ML estimates

We ran ML-HSE06 on cubic BiCa2O4 in Fd-3m and found that its estimated bandgap energy is 0.00 eV.

When InCSiAs in Cc is calculated with ML-DD-r²SCANH with spin-orbit coupling, the estimated bandgap energy is 1.54 eV.

We ran ML-GW (G0W0 from r²SCAN) on hexagonal AlGa2S4 in P6_3/mmc and found that its estimated bandgap energy is 3.12 eV.

We ran ML-HSE06 on rhombohedral AlO3Rh in R-3 and found that its estimated bandgap energy is 3.75 eV.

We ran ML-HSE06 on orthorhombic Ag2BaP4 in Fddd and found that its estimated bandgap energy is 0.00 eV.

We ran ML-HSE06 on orthorhombic La2NdO22TaV6 in Pmn2_1 (remark: 4f levels left out) and found that its estimated bandgap energy is 4.45 eV.

When AgCdGaTe3 in P2221 is calculated with ML-HSE06, the estimated bandgap energy is 1.15 eV.

We ran ML-GW (G0W0 from r²SCAN) on monoclinic ordered In0.0625Ga0.9375N in Pc and found that its estimated bandgap energy is 3.20 eV.

We ran ML-HSE06 on tetragonal ordered BeTe0.5S0.5 in P-4m2 and found that its estimated bandgap energy is 2.44 eV.

We ran ML-HSE06 on orthorhombic Cl4FrNa3 in Cmmm and found that its estimated bandgap energy is 5.89 eV.

When triclinic Ni2RuS4 in P-1 is calculated with ML-HSE06, the estimated bandgap energy is 0.03 eV.

When Ba2GaAl3O7 in Pmmm is calculated with ML-HSE06, the estimated bandgap energy is 3.16 eV.